According to ML-r2SCAN meta-GGA, Ce2Fe4Sc3 in Cmce has a shear modulus of 24.1 GPa.
At the ML-r2SCAN+rVV10 with HSE06 band edges level, a HgIn(01-12) contact to BaS(100) (remark: this method failed a lab check) shows an electron barrier of 0.77 eV.
At the ML-r2SCAN meta-GGA level, the (100) surface of Sn2O2F3 in C2/c shows an ionization energy of 6.87 eV.
According to ML-r2SCAN meta-GGA, a neutral S vacancy in AgPtPS2 in Cmc21 (S-rich) has a formation energy of 1.69 eV.